Machine-learning estimates, not calculations

Calculations on a cubic Ir3Ge7 (110)/cubic KI (110) junction with surrogate r²SCAN+rVV10 (remark: this method failed a lab check: work of separation) yield a work per unit area to separate the interface into two free surfaces of 0.52 J/m2.
Calculations on a tetragonal IrO2 (100)/cubic RuTe2 (110) junction with surrogate r²SCAN+rVV10 (remark: this method failed a lab check: work of separation) yield a work per unit area to separate the interface into two free surfaces of 1.75 J/m2.
Calculations on a cubic NaBr (100)/cubic CdSe (100) junction with surrogate r²SCAN+rVV10 yield a work per unit area to separate the interface into two free surfaces of 0.45 J/m2.
Calculations on an orthorhombic PtSi (100)/cubic NiAl (111) junction with surrogate r²SCAN+rVV10 yield a work per unit area to separate the interface into two free surfaces of 3.9 J/m2.
Calculations on a cubic ZnS (110)/orthorhombic ZnGeN2 (010) junction with surrogate r²SCAN+rVV10 yield a work per unit area to separate the interface into two free surfaces of 0.83 J/m2.
With surrogate r²SCAN+rVV10, we obtain for an orthorhombic Pt2Ge3 (100)/cubic Ta (100) junction a work per unit area to separate the interface into two free surfaces of 4.42 J/m2.
With surrogate r²SCAN+rVV10, we obtain for a rhombohedral BiI3 (0001)/cubic CaF2 (111) junction a work per unit area to separate the interface into two free surfaces of 0.2 J/m2.
Calculations on Fm-3m Ir(100) on Pm-3m Pd3Sn(111) with surrogate r²SCAN+rVV10 yield a work per unit area to separate the interface into two free surfaces of 4.02 J/m2.
Calculations on a cubic Pd13Te3 (111)/trigonal TiS2 (0001) junction with surrogate r²SCAN+rVV10 (remark: this method failed a lab check: work of separation) yield a work per unit area to separate the interface into two free surfaces of 1.46 J/m2.
With surrogate r²SCAN+rVV10, we obtain for an orthorhombic Cu2MgSiS4 (010)/hexagonal LiO (10-10) junction a work per unit area to separate the interface into two free surfaces of 0.25 J/m2.
With surrogate r²SCAN+rVV10, we obtain for Fm-3m Ag(100) on Pm-3m PdCu3(100) a work per unit area to separate the interface into two free surfaces of 2.74 J/m2.
With surrogate r²SCAN+rVV10, we obtain for a cubic TbMg (111)/cubic TbHg (110) junction a work per unit area to separate the interface into two free surfaces of 1.94 J/m2.
With surrogate r²SCAN+rVV10, we obtain for Mg (0001) on top of C54-structured TiSi2 (010) (remark: this method has passed no lab check, and failed one on pairs that react) a reversible work per unit area to separate the interface into two free surfaces of 1.74 J/m2.
With surrogate r²SCAN+rVV10, we obtain for a hexagonal Ru7B3 (11-20)/orthorhombic BaPd (010) junction a work per unit area to separate the interface into two free surfaces of 2.39 J/m2.
Calculations on a cubic Pt (111)/monoclinic CoGe (100) junction with surrogate r²SCAN+rVV10 yield a work per unit area to separate the interface into two free surfaces of 3.71 J/m2.
With surrogate r²SCAN+rVV10, we obtain for a rhombohedral LaCuO3 (11-20)/rhombohedral BiI3 (01-12) junction (remark: this method failed a lab check: work of separation) a work per unit area to separate the interface into two free surfaces of 0.4 J/m2.
Calculations on Fm-3m Cu(100) on Fd-3m Co3O4(100) with surrogate r²SCAN+rVV10 (remark: this method failed a lab check: work of separation) yield a work per unit area to separate the interface into two free surfaces of 2.53 J/m2.
With surrogate r²SCAN+rVV10, we obtain for a hexagonal Ti2GaC (10-10)/hexagonal BaNiO3 (10-10) junction (remark: this method failed a lab check: work of separation) a work per unit area to separate the interface into two free surfaces of 1.85 J/m2.
Calculations on a monoclinic ZnAs2 (100)/cubic KH (100) junction with surrogate r²SCAN+rVV10 yield a work per unit area to separate the interface into two free surfaces of 0.69 J/m2.
Calculations on a rhombohedral PdCoO2 (0001)/orthorhombic YCuS2 (100) junction with surrogate r²SCAN+rVV10 (remark: this method failed a lab check: work of separation) yield a work per unit area to separate the interface into two free surfaces of 2.26 J/m2.
With surrogate r²SCAN+rVV10, we obtain for a cubic NdSe (100)/orthorhombic TaB (001) junction a work per unit area to separate the interface into two free surfaces of 2.43 J/m2.
Calculations on C2/c CaGa4O7(100) on I-42d CaGeN2(101) with surrogate r²SCAN+rVV10 yield a work per unit area to separate the interface into two free surfaces of 2.7 J/m2.
Calculations on a cubic ScNi2 (111)/tetragonal NbAs (103) junction with surrogate r²SCAN+rVV10 yield a work per unit area to separate the interface into two free surfaces of 3.05 J/m2.
Calculations on an orthorhombic Cu2SnTe3 (010)/tetragonal FeNi (100) junction with surrogate r²SCAN+rVV10 yield a work per unit area to separate the interface into two free surfaces of 2.16 J/m2.